Estimated by a model fitted to DFT

Compound, Space group, System, Theory, Remark, Result
bixbyite Sc2O3, -, first-neighbour pair formed by the Ca_Sc substitutional defect and N on the O sublattice, surrogate HSE06, shallow levels aren't counted, transition level above valence band (0/-1) 2.32 eV
monoclinic HfO2, -, Nb on the Hf sublattice next to substitutional P on the Hf site, ML-estimated HSE06, shallow levels aren't counted, transition level for -1/-2 relative to the VBM 4.68 eV
alpha-Al2O3, R-3c, one Cu atom in place of a host Al atom paired with Na at a site normally held by Al at nearest-neighbour distance, estimated HSE06, shallow levels aren't counted, ε(+2/+1) above the valence band maximum 0.28 eV
α-quartz SiO2, -, 1NN complex of the As-on-O substitution with the Hf-on-Si substitution, ML-HSE06, shallow levels aren't counted, +1/0 ionization level above the VBM 3.09 eV
β-Si3N4, P63/m, complex of titanium on the silicon site and an Y_Si substitution, surrogate HSE06, shallow levels aren't counted, ε(-2/-3) above the valence band maximum 5.74 eV
tetragonal SrTiO3, -, Cr_i defect next to an extra Cu atom between lattice sites, ML-HSE06, shallow levels aren't counted, +3/+2 charge-state transition energy above the VBM 2.09 eV
"crystalline InGaZnO4, with Ga and Zn ordered in rows", -, Hf on In's site next to P on Ga's site, surrogate HSE06, shallow levels aren't counted, transition level above valence band (+3/+1) 2.64 eV
A-La2O3, -, Ba_La-Se_O complex, surrogate HSE06, shallow levels aren't counted, thermodynamic charge transition level (+1/-1) from the valence band 1.93 eV
rutile GeO2, -, La_Ge-Sr_Ge complex, ML-HSE06, shallow levels aren't counted, ε(0/-1) above the valence band maximum 1.09 eV
Si2N2O, Cmc21, Cr interstitial immediately neighbouring Sn on the Si sublattice, surrogate HSE06, shallow levels aren't counted, position of the +1/0 level above the VBM 3.12 eV